Approximate values: calculated results with some random noise added.

According to approximate HSE, the pairing energy (> 0 is attractive) for neutral defects for Cl on S's site next to N on S's site in 2H-MoS2 (P63/mmc) equals 1.05 eV.
Result for Sb in an hcp Co matrix (T = 600 K), approximate r²SCAN level, ΔG_seg at grain boundaries: -0.13 eV.
System: vacancy-mediated silicon diffusion on the tantalum sublattice in tantalum (Im-3m, bcc); functional: approximate r²SCAN; diffusion activation energy: 3.13 eV.
If approximate HSE is used for interstitial Cl at the In0.5Al0.5As/In0.5Ga0.5As(001) interface (impurity sheet density 1.44×10¹⁴ cm⁻²), the resulting impurity segregation energy (interface minus bulk In0.5Al0.5As) is about -0.06 eV.
We report the approximate r2SCAN (VASP, relaxed) change in electron Schottky barrier height for B substituting for Si in plane 5 (site 2, 4 Si neighbors) at the a-Ti0.50Si0.50/Si interface, sample 1 as about 0.8 eV.
For Ca migration by the interstitial mechanism in HfZrO4 (Pc, ordered ferroelectric, charge +2) (remark: r2SCAN's barrier changed by +0.34 eV from the smaller supercell to the larger, so it may not be converged in the cell's size), the migration energy (Em) parallel to [1 0 0] expected from approximate HSE is 2.0 eV.
In the case of a nitrogen substitutional on sulfur next to an oxygen substitutional on sulfur (NS–OS) in 2H-molybdenum disulfide (remark: N_S–O_S(0) has its parts in two layers), the pairing energy (> 0 is attractive) for neutral defects from approximate HSE is 0.5 eV.
For P for Si in plane 5 (site 8, with 4 Si as neighbours) at a contact of amorphous Ti0.50Si0.50 on Si, wide sample 1, we find the approximate r2SCAN (Ansatz, unrelaxed, cells: 2) change in electron Schottky barrier height to be -0.38 eV.
This section concerns F migration by the vacancy mechanism in ZrSiO4 (I41/amd, zircon-type, on O's site, paired with a vacancy of O, charge +1) (remark: At the highest saddle the closed shell isn't the lowest electronic state), whose highest saddle-point energy for solute jumps in approximate r²SCAN is 3.6 eV.
